Neural-network predictions (not first-principles results).

Within ML-DFT-r2SCAN, Y<sub>4</sub>InIrRhIO<sub>12</sub> (C2/m, #12) is found to have a bulk modulus of 162 GPa.
Within ML-r²SCAN+rVV10, ZnCrSb (P-62m, #189) is found to have a bulk modulus of 70 GPa.
Ti2ONCl2 (R3m) was studied in ML-DFT-r2SCAN, where its bulk modulus equals 36 GPa.
Pa<sub>3</sub>NbTe<sub>8</sub>H<sub>4</sub> (R3m, #160) was studied in ML-DFT-r2SCAN, where its bulk modulus equals 25 GPa.
AlCoHo2Ni3Rh2 (Amm2) was studied in ML-DFT-r2SCAN, where its bulk modulus equals 147 GPa.
Na<sub>3</sub>MnAs<sub>2</sub> (Ibam, #72) was studied in ML-r²SCAN+rVV10, where its bulk modulus equals 31 GPa.
Within ML-DFT-r2SCAN, Sr2ThNi2 (C2/m) is found to have a bulk modulus of 29 GPa.
Within ML-r²SCAN+U, ScGaCr<sub>2</sub>O<sub>6</sub> (R3, #146) is found to have a bulk modulus of 218 GPa.
CrReRh<sub>4</sub>Zn<sub>2</sub> (P4/mmm, #123) was studied in ML-DFT-r2SCAN, where its bulk modulus equals 226 GPa.
Within ML-DFT-r2SCAN, ZnCo5Cu3RhO15 (P1) is found to have a bulk modulus of 194 GPa.
Within ML-r²SCAN+rVV10, CdIn<sub>4</sub>I<sub>6</sub> (P4/mnc, #128) is found to have a bulk modulus of 20 GPa.
CaSnGe (Cmcm, #63) was studied in ML-r²SCAN+rVV10, where its bulk modulus equals 49 GPa.
Within ML-r²SCAN+rVV10, C<sub>7</sub>H<sub>6</sub>N<sub>6</sub>O<sub>2</sub> (P-1, #2) is found to have a bulk modulus of 16 GPa.
Sr<sub>2</sub>GdTaO<sub>6</sub> (P2<sub>1</sub>/c, #14) was studied in ML-DFT-r2SCAN, where its bulk modulus equals 146 GPa.
Within ML-r²SCAN+rVV10, KTaW<sub>2</sub>Te<sub>3</sub> (P2<sub>1</sub>/m, #11) is found to have a bulk modulus of 38 GPa.
KW<sub>2</sub>SbO<sub>8</sub> (P1, #1) was studied in ML-DFT-r2SCAN, where its bulk modulus equals 35 GPa.